Surrogate-model predictions

* monoclinic hafnium oxide, Ag–N complex (Ag_Hf–N_i): ML-predicted DFT-HSE06 binding energy (positive if they attract) (between neutral defects) 4.51 eV
* c-indium oxide, Ge–Li complex (Ge_In–Li_i): estimated DFT-HSE06 binding energy (positive if they attract) (Ge_In(+1) + Li_i(+1) → Ge_In–Li_i(+2)) -0.17 eV